Estimated by a model fitted to DFT

crystal; symmetry; case; method; remark; result
cubic diamond (C); -; P_C-Ni_i pair; ML-estimated HSE06; shallow levels aren't counted; 0/-1 level, VBM-referenced 4.42 eV
3C-SiC; F-43m; single Zn atom replacing Si immediately neighbouring a vacancy left by a missing C atom; ML-HSE06; shallow levels aren't counted; transition level for +1/0 relative to the VBM 0.3 eV
tetragonal SrTiO3; -; Ca_Sr substitutional defect as a nearest neighbour of a single Si atom replacing Sr; ML-estimated HSE06; shallow levels aren't counted; transition level for +2/0 relative to the VBM 3.04 eV
monoclinic ZrO2; P21/c; C on Zr's site next to interstitial Cl; estimated HSE06; shallow levels aren't counted; energy of the +1/0 transition above the valence band top 2.24 eV
InGaZnO4; P2/m; vacancy on the Zn site beside Fe on the Ga site, an ordered alloy; ML-HSE06; shallow levels aren't counted; thermodynamic -1/-2 level above the valence band 1.33 eV
α-quartz SiO2; -; C at an O site next to interstitial O; ML-estimated HSE06; shallow levels aren't counted; thermodynamic 0/-1 level above the valence band 5.16 eV
wurtzite GaN; -; Hf on the Ga sublattice paired with the W_Ga substitutional defect at nearest-neighbour distance; ML-HSE06; shallow levels aren't counted; position of the +3/+2 level above the VBM 1.34 eV
diamond cubic Si; Fd-3m; antimony replacing a silicon atom paired with a Li_i interstitial; ML-HSE06; shallow levels aren't counted; transition level above valence band (+2/0) 0.99 eV
corundum (Al2O3); -; Be on the Al sublattice next to F on the O sublattice; ML-predicted HSE06; shallow levels aren't counted; transition level for +2/+1 relative to the VBM 0.39 eV
beta-Si3N4; P63/m; Nb atom occupying a Si site beside a C_N substitution; estimated HSE06; shallow levels aren't counted; transition level above valence band (-1/-2) 5.02 eV
monoclinic HfO2; -; Y-on-Hf substitution paired with Be at a site normally held by Hf at nearest-neighbour distance; ML-estimated HSE06; shallow levels aren't counted; (0/-1) level measured from the valence band maximum 0.98 eV
CuAu-type InGaAs2; -; Al_In-Ta_Ga complex, an ordered alloy; ML-predicted HSE06; shallow levels aren't counted; +2/+1 ionization level above the VBM 0.37 eV
zinc-blende GaAs; F-43m; C on Ga's site next to interstitial vanadium (V, which isn't a vacancy); estimated HSE; shallow levels aren't counted; (2+/1+) double donor level above the valence band 0.48 eV
zinc-blende SiGe; F-43m; bromine replacing a silicon atom next to a hydrogen atom at an interstitial site, an ordered alloy; ML-estimated HSE06; shallow levels aren't counted; +2/0 thermodynamic level (from VBM) 0.55 eV
hexagonal La2O3; -; 1NN complex of an interstitial Ni atom with Y substituting for La; estimated HSE06; shallow levels aren't counted; E(+2/+1) − E_VBM 2.29 eV
rutile GeO2; P42/mnm; F at a site normally held by O with Ba on the Ge sublattice as its nearest neighbour; estimated HSE06; shallow levels aren't counted; thermodynamic charge transition level (0/-1) from the valence band 1.35 eV
wurtzite AlN; -; Al_i defect directly beside one Co atom in an interstitial position; ML-predicted HSE06; shallow levels aren't counted; position of the +2/+1 level above the VBM 3.95 eV
C-type scandium oxide; -; pair made of K substituting for Sc and vanadium in an interstitial position; ML-predicted hybrid DFT (HSE06); shallow levels aren't counted; transition level above valence band (0/-1) 4.1 eV
cubic Y2O3; Ia-3; Al occupying one Y site as a nearest neighbour of substitutional Fe on the Y site; surrogate HSE06; shallow levels aren't counted; transition level for +1/0 relative to the VBM 1.18 eV
zinc-blende ZnSe; -; Cu_Zn-V_Zn pair; estimated HSE06; shallow levels aren't counted; 0/-1 level, VBM-referenced 0.63 eV
zinc-blende GaSb; -; vacancy left by a missing Ga atom paired with an interstitial F atom at nearest-neighbour distance; ML-HSE06; shallow levels aren't counted; 0/-2 thermodynamic level (from VBM) 0.32 eV
rutile SnO2; -; W_Sn substitution beside O in place of one Sn atom; ML-estimated HSE06; shallow levels aren't counted; transition level above valence band (0/-1) 2.74 eV
HfZrO4; Pc; substitutional Sc on the Hf site and an interstitial Li atom on neighbouring sites, an ordered alloy; surrogate HSE06; shallow levels aren't counted; 0/-2 charge-state transition energy above the VBM 5.44 eV
zinc-blende ZnS; -; complex of an extra, interstitial Be atom and a K atom at an interstitial site; surrogate HSE06; shallow levels aren't counted; transition level above valence band (+3/+1) 1.9 eV
anatase (TiO2); -; 1NN complex of a single Ca atom replacing Ti with Mo occupying one Ti site; ML-predicted HSE06; shallow levels aren't counted; energy of the +2/0 transition above the valence band top 1.03 eV
zinc-blende AlAs; -; P substituting for Al adjacent to the Al vacancy; ML-HSE06; shallow levels aren't counted; ε(0/-1) − E_V 0.93 eV
sinoite (Si2N2O); -; extra H atom between lattice sites in the first coordination shell of one Mo atom in place of a host Si atom; ML-HSE06; shallow levels aren't counted; location of ε(-1/-2) above the valence band edge 5.9 eV
diamond-cubic germanium; -; pair made of a vanadium interstitial and a substitutional tin dopant; estimated HSE06; shallow levels aren't counted; ε(2+/+) − Ev 0.25 eV
2H-WSe2; P63/mmc; Hf_W-V_W complex; ML-HSE06; shallow levels aren't counted; ε(-2/-3) − E_V 1.28 eV
zinc-blende InP; F-43m; Ni interstitial paired with one Li atom in place of a host In atom at nearest-neighbour distance; ML-predicted HSE06; shallow levels aren't counted; -1/-2 ionization level above the VBM 1.18 eV
wurtzite BeO; P63mc; nearest-neighbor pair of an extra, interstitial Cl atom and an extra, interstitial Cl atom; surrogate HSE06; shallow levels aren't counted; -1/-2 thermodynamic level (from VBM) 6.65 eV